Neither calculated nor measured, every value below is a machine-learned model's estimate of what the named method would find. Some random noise has been added.

In the estimated r2SCAN description of B at an interstitial site at the interface between amorphous Si0.9Ge0.1O2 and Si(001) (remark: an idealized interface; a learned potential made the glass), the interface segregation energy (referenced to the dopant inside the semiconductor, negative if the best interface site attracts it) is -1.7 eV.
The short answer is that the estimated r2SCAN segregation energy (dopant energy at the best interface site minus that inside the semiconductor) for the Be-on-Si substitution at the interface between NbGe2 (CrSi2 type) and SiGe(110) (remark: an idealized interface) is -0.7 eV.
For the dopant segregation energy for Sc3CoC4 on SiGe(001) with one W atom in an interstitial position at the interface (remark: an idealized interface), the estimated r2SCAN value is -2.1 eV.
Entry for Al on a host lattice site at the Si(111) face beneath a layer of Y (remark: an idealized interface): estimated r2SCAN interface segregation energy = about -1.3 eV.
The estimated r2SCAN data give the segregation energy (final minus initial energy as the dopant leaves the semiconductor interior for the best interface site) for one B atom in an interstitial position at the SiGe(110) face beneath a layer of Lu (hcp) (remark: an idealized interface) as -3.63 eV.
The estimated r2SCAN result for the segregation energy (best interface site versus semiconductor bulk, negative values favour pile-up) of amorphous Ga0.9Al0.1O1.5 on Si(001) with substitutional B at the interface (remark: an idealized interface; a learned potential made the glass) is -0.3 eV.
We report the estimated r2SCAN solute segregation energy (energy with the dopant at its preferred interface site less that with it in the semiconductor) for an interface between ScGe and Si(110) containing Mg at a site normally held by Si (remark: an idealized interface) as about -4.15 eV.
The entry for interstitial Fe at the interface of Si(001) with an overlayer of PtSn2 (relaxed from COD 1539835) (remark: an idealized interface) records the estimated r2SCAN interfacial segregation energy (energy at the preferred interface site, taking the semiconductor interior as zero) as -1.6 eV.
Result for C on a host lattice site at the PtZn/SiGe(110) interface (remark: an idealized interface), estimated r2SCAN level, best-site segregation energy (interface minus semiconductor interior): -0.94 eV.
The estimated r2SCAN number for the interface segregation energy (lowest-energy interface site minus semiconductor bulk site) of an interstitial Nb atom in the interfacial region of amorphous Al2Ti2O7/Si(001) (remark: an idealized interface; a learned potential made the glass) is -0.2 eV.
The predicted dopant segregation energy for N on the Ge sublattice at the buried interface of La-covered Ge(111) (remark: an idealized interface), using estimated r2SCAN, is -3.17 eV.
Our estimated r2SCAN estimate of the dopant segregation energy (positive if the dopant prefers the semiconductor interior to every interface site) for the Te_Si substitutional defect at the plane of contact between NiSi2 and Si(110) (remark: an idealized interface) is about -1.0 eV.
The segregation energy (negative when the best interface site is more stable than a site inside the semiconductor) obtained with estimated r2SCAN for one N atom in an interstitial position placed at the Yb-on-Si(111) interface (remark: an idealized interface) is about -2.40 eV.
The predicted interface segregation energy for Se at a site normally held by Si at the Si(001) face beneath a layer of ScNi2Ga (remark: an idealized interface), using estimated r2SCAN, is -2.0 eV.
For Zn on a host lattice site where La meets Si(110) (remark: an idealized interface), the estimated r2SCAN solute segregation energy (energy with the dopant at its preferred interface site less that with it in the semiconductor) is -1.88 eV.
For a system consisting of one N atom in an interstitial position sitting between the CaGe film and the Ge(001) surface (remark: an idealized interface), the estimated r2SCAN interfacial segregation energy is -3.01 eV.
Result for the amorphous B0.9Hf0.1O1.55/Si(001) heterointerface hosting the Mo interstitial (remark: an idealized interface; a learned potential made the glass), estimated r2SCAN level, dopant segregation energy: -0.2 eV.
